Estimated by a model fitted to DFT

[ML-predicted r2SCAN+rVV10] VIr3 (111) grown on YMg (111): work of separation = 3.5 J/m²
[ML-predicted r2SCAN+rVV10] Cmcm HfTe5(010) on P6/mmm TiB2(0001): work of separation = 2.44 J/m²
[ML-predicted r2SCAN+rVV10] P-3m1 La2O3(0001) on 4H SiC(0001)B: work of separation = 1.97 J/m²
[ML-predicted r2SCAN+rVV10] P63/mmc Os(0001) on R-3c Al6Ge5(11-20) (remark: this method failed a lab check: work of separation): work of separation = 3.85 J/m²
[ML-predicted r2SCAN+rVV10] SrSi6N8 (110) grown on AlN (10-10): work of separation = 2.05 J/m²
[ML-predicted r2SCAN+rVV10] ZnSb (100) grown on BaO (100): work of separation = 0.4 J/m²
[ML-predicted r2SCAN+rVV10] SrF2 (110) grown on CsPbCl3 (100): work of separation = 0.55 J/m²
[ML-predicted r2SCAN+rVV10] Nb (100) grown on Ca3Ti2O7 (100) (remark: this method failed a lab check: work of separation): work of separation = 1.88 J/m²